ML estimates

With ML-DFT-r2SCAN, we obtain for KCaSb [P21/m] an enthalpy of formation of -1.0 eV atom⁻¹.
With ML-DFT-r2SCAN, we obtain for Cu4WO5 [P-42m] an enthalpy of formation of -1.1 eV atom⁻¹.